Learned estimates of DFT results for real and hypothetical materials:

[ML-r2SCAN+rVV10] cubic PbSe (100)/rock-salt NiO (100) stack: shortest distance across the interface = 2.71 Å
[ML-r2SCAN+rVV10] Fm-3m BaS(100) on P21/c La2Si2O7(001): shortest distance across the interface = 2.57 Å
[ML-r2SCAN+rVV10] orthorhombic FeAl3Si2 (001)/Mn5Si3-type Y5Si3 (0001) stack: shortest distance across the interface = 2.48 Å
[ML-r2SCAN+rVV10] cubic Ca (100)/trigonal HfSe2 (0001) stack, coincidence cell 2: shortest distance across the interface = 2.84 Å
[ML-r2SCAN+rVV10] anti-K2NiF4-type Ca4Bi2O (001)/scheelite HfGeO4 (001) stack: shortest distance across the interface = 2.33 Å
[ML-r2SCAN+rVV10] P4/nmm LaCuOSe(100) on Fd-3m Si(100): shortest distance across the interface = 1.77 Å
[ML-r2SCAN+rVV10] cation-ordered rock-salt Li3NbO4 (100)/cubic GaAs (110) stack, coincidence cell 3: shortest distance across the interface = 1.98 Å
[ML-r2SCAN+rVV10] palmierite-type Sr3V2O8 (0001)/ζ-Fe2N-type W2C (111) stack: shortest distance across the interface = 2.04 Å
[ML-r2SCAN+rVV10] P42/nmc HfO2(001) on F-43m SiC(110): shortest distance across the interface = 1.64 Å
[ML-r2SCAN+rVV10] tetragonal AlInAs2 (001) [zincblende (100)]/cubic Na2Se (111) stack: shortest distance across the interface = 2.73 Å
[ML-r2SCAN+rVV10] orthorhombic YGe3 (021)/cubic PrN (100) stack: shortest distance across the interface = 1.96 Å
[ML-r2SCAN+rVV10] bct In (101)/orthorhombic GeS (001) stack: shortest distance across the interface = 2.81 Å
[ML-r2SCAN+rVV10] cubic Nb3Pt (111)/TiSi2 (001) [Fddd] stack: shortest distance across the interface = 2.47 Å
[ML-r2SCAN+rVV10] Fm-3m RbF(100) on P63/mmc Ru(10-11), fit 3: shortest distance across the interface = 2.27 Å
[ML-r2SCAN+rVV10] tetragonal HfH2 (101)/wurtzite-derived Mg2PN3 (100) stack: shortest distance across the interface = 2.06 Å
[ML-r2SCAN+rVV10] orthorhombic perovskite CaMnO3 (100)/trigonal SiO2 (10-11) stack, coincidence cell 2: shortest distance across the interface = 1.57 Å
[ML-r2SCAN+rVV10] antifluorite Ir2P (100)/cubic CsPbF3 (100) stack: shortest distance across the interface = 2.13 Å
[ML-r2SCAN+rVV10] face-centered cubic Au (111)/cubic NaCl (100) stack: shortest distance across the interface = 3.07 Å
[ML-r2SCAN+rVV10] P-3m1 La2O3(0001) on P42/mnm MgSb2O6(101): shortest distance across the interface = 1.90 Å
[ML-r2SCAN+rVV10] hexagonal Cr2AlC (0001)/face-centered cubic Pd (110) stack: shortest distance across the interface = 2.41 Å
[ML-r2SCAN+rVV10] orthorhombic Si2N2O (110)/cubic LiBr (100) stack: shortest distance across the interface = 1.90 Å
[ML-r2SCAN+rVV10] cubic ZnS (110)/orthorhombic Ca2SnO4 (010) stack: shortest distance across the interface = 1.97 Å
[ML-r2SCAN+rVV10] tetragonal TaO2 (100)/rhombohedral BaTiF6 (11-20) stack: shortest distance across the interface = 1.94 Å
[ML-r2SCAN+rVV10] rhombohedral RbDyS2 (10-14)/tetragonal Cu2CdSiTe4 (110) stack: shortest distance across the interface = 2.18 Å